Machine-learning estimates, not calculations

ML-estimated r²SCAN+rVV10 gives a film of FeCo(110) on copper(111) a separation work of 3.69 J m⁻².

ML-estimated r²SCAN+rVV10 gives a film of barium stannate (100) on zinc telluride (100) a separation work of 1.29 J m⁻².